crystal  space group  theory  zero-point vibrational energy [meV/atom]
InNa<sub>6</sub>Rb<sub>3</sub>Sb<sub>2</sub>As<sub>2</sub>  #152  ML-r2SCAN meta-GGA  19.9
GdIn2P2  P63/mmc  ML-r²SCAN+rVV10  30.4
Cr<sub>4</sub>FeCuO<sub>4</sub>Te<sub>4</sub>  #216  ML-r2SCAN meta-GGA  44.8
Tl<sub>2</sub>BrN  #221  ML-r²SCAN+rVV10  29.2
Sr-Mg-Sn compound SrMgSn  #62  ML-r2SCAN meta-GGA  24.3
barium strontium carbide (BaSrC<sub>3</sub>)  #12  ML-r2SCAN meta-GGA  70.8
beryllium zinc telluride (Be<sub>3</sub>ZnTe<sub>4</sub>)  #70  ML-r²SCAN+rVV10  42.8
titanium copper bismuth oxide (Ti<sub>2</sub>Cu<sub>3</sub>Bi<sub>3</sub>O<sub>8</sub>)  #58  ML-r²SCAN+U  54.0
Bi4FeSe7  P-3m1  ML-r²SCAN+rVV10  19.7
Zn3Se4  I-43d  ML-r²SCAN+rVV10  26.8
PNbS<sub>2</sub>  #25  ML-r2SCAN meta-GGA  49.5
SiC2N6H12Cl6  C2/m  ML-r²SCAN+rVV10  194